According to ML-r2SCAN, a crystalline Au3Ca electrode on a-HfO2 (remark: a learned potential made the glass; this method failed a lab check) has a metal gate effective work function of 4.00 eV. According to ML-r2SCAN, an IrZn electrode on a-ZrO2, with 7 O/nm² at the interface (remark: a learned potential made the glass; this method failed a lab check) has a metal gate effective work function of 5.00 eV. At the ML-r2SCAN level, a LuRh electrode on a-HfO2 (remark: a learned potential made the glass; this method failed a lab check) shows a metal gate effective work function of 3.58 eV. At the ML-r2SCAN level, a crystalline RuV electrode on a-ZrO2 (remark: a learned potential made the glass; this method failed a lab check) shows a metal gate effective work function of 4.05 eV. At the ML-r2SCAN level, a Zr3Ta electrode on a-ZrO2 (remark: a learned potential made the glass; this method failed a lab check) shows a metal gate effective work function of 3.73 eV. According to ML-r2SCAN, an Os3Sr electrode on a-Al2O3 (remark: a learned potential made the glass; this method failed a lab check) has a metal gate effective work function of 3.30 eV. At the ML-r2SCAN level, a largely disordered PbTa electrode on a-ZrO2, with 2 O/nm² at the interface (remark: a learned potential made the glass; this method failed a lab check) shows a metal gate effective work function of 3.89 eV. At the ML-r2SCAN level, a MgV electrode on a-ZrO2 (remark: a learned potential made the glass; this method failed a lab check) shows a metal gate effective work function of 3.55 eV. At the ML-r2SCAN level, a crystalline PdRu electrode on a-HfO2 (remark: a learned potential made the glass; this method failed a lab check) shows a metal gate effective work function of 4.81 eV. According to ML-r2SCAN, crystalline W3ZrN4 on amorphous ZrO2 with 7 O/nm² between them (remark: a learned potential made the glass; this method failed a lab check) has a metal gate effective work function of 4.69 eV. At the ML-r2SCAN level, a largely disordered Tl3V electrode on a-Al2O3 (remark: a learned potential made the glass; this method failed a lab check) shows a metal gate effective work function of 3.79 eV. According to ML-r2SCAN, Cr3Tc on amorphous Al2O3 (remark: a learned potential made the glass; this method failed a lab check) has a metal gate effective work function of 4.12 eV. According to ML-r2SCAN, a WN electrode on a-SiO2 (remark: a learned potential made the glass; this method failed a lab check) has a metal gate effective work function of 4.24 eV. At the ML-r2SCAN level, a Ti3Cu electrode on a-SiO2 (remark: a learned potential made the glass; this method failed a lab check) shows a metal gate effective work function of 3.83 eV. At the ML-r2SCAN level, a crystalline Zr3HfN4 electrode on a-SiO2 (remark: a learned potential made the glass; this method failed a lab check) shows a metal gate effective work function of 3.53 eV. According to ML-r2SCAN, a crystalline WAlRe2 electrode on a-Al2O3 (remark: a learned potential made the glass; this method failed a lab check) has a metal gate effective work function of 4.33 eV.